Machine-learning estimates, not calculations

I4/m Ta4N5(001) on Fm-3m TaN(100) by ML-r2SCAN+rVV10 => ideal work of separation (W$_{sep}$) 2.48 J m-2
Ba$_3$MgNb$_2$O$_9$(11$\bar{2}$0) on a NaCl(110) substrate by ML-r2SCAN+rVV10 => ideal work of separation (W$_{sep}$) 0.73 J m-2